Estimates only: a machine-learned model predicted what each named method would give, and no value below is a calculation or measurement. Some random noise has been added.

For an extra S atom between lattice sites at the PtGe/Si(111) interface (remark: an idealized interface), estimated r2SCAN gives the best-site segregation energy as -1.6 eV.
Checked the estimated r2SCAN segregation energy (minimum dopant energy over interface sites minus its energy within the semiconductor) for Ge on the Si sublattice where amorphous HfSiO4 meets Si(100) (remark: an idealized interface; a learned potential made the glass) and got 0.0 eV.
Going by estimated r2SCAN, the interfacial segregation energy (energy at the preferred interface site, taking the semiconductor interior as zero) for B at an interstitial site in the interfacial region of TiAl/Si(110) (remark: an idealized interface) should be -3.61 eV.
Q: What is the estimated r2SCAN dopant segregation energy (best interface site relative to the semiconductor interior, negative if the interface is preferred) for Mo at an interstitial site at the interface of ZrGe2 on Ge(111) (remark: an idealized interface)? A: -2.7 eV.
What does estimated r2SCAN give for the segregation energy of MoIr3 (relaxed from COD 1523680) on SiGe(100) with interstitial Sc at the interface (remark: an idealized interface)? about -3.16 eV.
For a system consisting of an extra Ag atom between lattice sites at the SiGe3(001) face beneath a layer of amorphous Al0.7Ca0.3O1.35 (remark: an idealized interface; a learned potential made the glass), the estimated r2SCAN segregation energy (negative when the best interface site is more stable than a site inside the semiconductor) is -1.54 eV.
Estimated r2SCAN predicts the bulk-to-interface transfer energy (dopant energy at the best interface site minus that in the semiconductor) for an interstitial Cr atom at the buried interface of IrSi (MnP type)-covered SiGe(100) (remark: an idealized interface) to be -1.7 eV.
Estimated r2SCAN predicts the interfacial segregation energy (energy at the preferred interface site, taking the semiconductor interior as zero) for a single N atom replacing Si located at the SiGe(100)/ZrVSi boundary (remark: an idealized interface) to be -3.0 eV.
For one Li atom in an interstitial position where Rh meets Ge(100) (remark: an idealized interface), the interfacial dopant segregation energy expected from estimated r2SCAN is -1.2 eV.
This section concerns substitutional Se on the Si site at the buried interface of PtIn2-covered Si(100) (remark: an idealized interface), whose best-site segregation energy (interface minus semiconductor interior) in estimated r2SCAN is -2.1 eV.
With estimated r2SCAN, the interface segregation energy for the Cu interstitial at the junction of Ti3Rh5 and Si(111) (remark: an idealized interface) is -1.1 eV.
Applied to the Li interstitial at the plane of contact between ZrGe2 (C49) and SiGe(110) (remark: an idealized interface), estimated r2SCAN gives the segregation energy (negative when the best interface site is more stable than a site inside the semiconductor) as -0.54 eV.
Estimated r2SCAN | the Y2Au (relaxed from COD 2018284)/Si(100) heterointerface hosting N substituting for Si (remark: an idealized interface) | segregation energy (negative when the best interface site is more stable than a site inside the semiconductor) | -3.39 eV
For a single Hf interstitial at the amorphous Ta0.7Ga0.3O2.2/Si(100) interface (remark: an idealized interface; a learned potential made the glass), the estimated r2SCAN segregation energy per dopant atom is -0.4 eV.
Result for interstitial Nb at the interface between La2Ni3 and Si(100) (remark: an idealized interface), estimated r2SCAN level, interfacial segregation energy: -2.1 eV.
